Machine-learning estimates, not calculations

crystal, symmetry, system, functional, remark, result
monoclinic HfO2, #14, N_O-Sc_Hf, ML-estimated HSE, -, binding energy Eb for N_O^-1 + Sc_Hf^-1 -> (N_O-Sc_Hf)^-2 (positive means attraction) -0.4 eV
alpha-Al2O3, R-3c, Si on Al's site next to Si on Al's site, ML-estimated HSE, -, "binding energy Eb for p-type limit, EF = Ev (positive means attraction) -0.4 eV"
4H-SiC, P63mc, O on Si's site next to S on C's site, ML-HSE, shallow levels aren't counted, (0/-1) level relative to the valence band maximum 2.76 eV